All values below are estimates from a machine-learned model of what the named method would give, not calculations or measurements. Some random noise has been added.

For an interface between Er5Si3 and Si(001) containing B at a site normally held by Si (remark: an idealized interface), we find the ML-r2SCAN interfacial segregation energy (energy at the preferred interface site, taking the semiconductor interior as zero) to be -0.6 eV.
For the pairwise binding energy of the Re-on-Si substitution and a single Fe atom replacing Ge side by side in SiGe, ordered as zinc blende (the real alloy is random) (remark: all defects neutral), ML-HSE06 yields about 1.1 eV.
For reference, the ML-r2SCAN segregation energy (best interface site versus semiconductor bulk, negative values favour pile-up) for an interface between amorphous Zr0.9Y0.1O1.95 and Si(001) containing interstitial Pt (remark: an idealized interface; a learned potential made the glass) is about -0.2 eV.
Within ML-r2SCAN, the segregation energy (best interface site versus semiconductor bulk, negative values favour pile-up) for Co at an interstitial site at the interface of Si(111) with an overlayer of Ti3Ga (remark: an idealized interface) comes to -2.8 eV.
The predicted relaxed work of separation (cost per unit area of detaching the film, with the impurity on the more favourable face) for RuAl(110) on MoC(10-10) (tungsten carbide structure) with F at an areal density of 9.5 nm^-2 trapped beneath the film (remark: not checked against measurements), using ML-r2SCAN, is about 0.03 J/m2.
Result for an extra O atom between lattice sites at the Gd (hcp)/Si(001) interface (remark: an idealized interface), ML-r2SCAN level, interfacial segregation energy: -1.3 eV.
